rhombohedral NaBrF<sub>6</sub> (R-3) was studied in ML-r2SCAN meta-GGA, where its zero point energy equals 46 meV/atom.
Within ML-r2SCAN meta-GGA, orthorhombic GaTiAsO<sub>6</sub> (Pnc2) is found to have a zero point energy of 79 meV/atom.
rhombohedral Pb<sub>2</sub>CoMnO<sub>6</sub> (R3) was studied in ML-r2SCAN+U, where its zero point energy equals 58 meV/atom.
orthorhombic AgCu<sub>2</sub>AsS<sub>4</sub> (Pmn2<sub>1</sub>) was studied in ML-r2SCAN meta-GGA, where its zero point energy equals 35 meV/atom.
Within ML-r2SCAN meta-GGA, MgNbS3 (Pnma) is found to have a zero point energy of 42 meV/atom.
rhombohedral KTbSe<sub>2</sub> (R-3m) was studied in ML-r2SCAN+rVV10, where its zero point energy equals 23 meV/atom.
Within ML-r2SCAN meta-GGA, monoclinic SrMg<sub>3</sub>In<sub>3</sub>Mo<sub>6</sub>O<sub>26</sub> (C2/c) is found to have a zero point energy of 68 meV/atom.
orthorhombic Ga(SeO<sub>3</sub>)Cl (P2<sub>1</sub>2<sub>1</sub>2<sub>1</sub>) was studied in ML-r2SCAN meta-GGA, where its zero point energy equals 63 meV/atom.